Estimates for ideal, clean interfaces

monoclinic Ni$_3$Sn$_4$(100)/cubic TmMg(100) interface by ML-predicted r2SCAN+rVV10 → work of separation 3.41 J/m²
R-3m B13C2(0001) on P63/mmc Ta4AlC3(0001) by ML-predicted r2SCAN+rVV10 → work of separation 5.26 J/m²
orthorhombic RuSb$_2$(010)/rhombohedral KLuS$_2$(10$\bar{1}$1) interface by ML-predicted r2SCAN+rVV10 → work of separation 0.52 J/m²
Rh(001)/Mg-terminated cubic perovskite-structured KMgF$_3$(001) by ML-predicted r2SCAN+rVV10 (remark: this method failed a lab check: a work of adhesion's change between two substrates) → work of separation 0.65 J/m²
monoclinic Ni$_5$Ge$_3$(100)/trigonal BiPO$_4$(10$\bar{1}$0) interface by ML-predicted r2SCAN+rVV10 (remark: this method failed a lab check: work of separation) → work of separation 1.31 J/m²
orthorhombic MgB$_4$(101)/rhombohedral RbHoSe$_2$(10$\bar{1}$4) interface by ML-predicted r2SCAN+rVV10 → work of separation 1.38 J/m²
Cmcm TlI(001) on P63mc CdS(10-10) by ML-predicted r2SCAN+rVV10 → work of separation 0.48 J/m²
tetragonal Zr$_2$Ni(101)/cubic NiSi$_2$(111) interface by ML-predicted r2SCAN+rVV10 → work of separation 4.11 J/m²
I4/mmm TaNi2(001) on I-42d CuGaSe2(110) by ML-predicted r2SCAN+rVV10 (remark: this method failed a lab check: work of separation) → work of separation 2.26 J/m²
orthorhombic Pd$_3$Te$_2$(110)/tetragonal TaRu(111) interface by ML-predicted r2SCAN+rVV10 → work of separation 3.67 J/m²
hexagonal Y$_5$Si$_3$(10$\bar{1}$0)/cubic BaF$_2$(110) interface by ML-predicted r2SCAN+rVV10 (remark: this method failed a lab check: work of separation) → work of separation 1.07 J/m²
tetragonal TiAl(110)/cubic Ti$_3$AlC(100) interface by ML-predicted r2SCAN+rVV10 → work of separation 4.6 J/m²
cubic Sr$_3$SnO(110)/cubic Au(110) interface by ML-predicted r2SCAN+rVV10 → work of separation 2.12 J/m²
Pm-3m AuZn(100) on R3m InGaZnO4(11-20) by ML-predicted r2SCAN+rVV10 (remark: this method failed a lab check: work of separation) → work of separation 1.96 J/m²
hexagonal Mg(10$\bar{1}$0)/cubic VIr$_3$(111) interface by ML-predicted r2SCAN+rVV10 → work of separation 3.18 J/m²
trigonal Co$_2$AlSi$_2$(01$\bar{1}$1)/cubic NiSi$_2$(111) interface by ML-predicted r2SCAN+rVV10 → work of separation 2.28 J/m²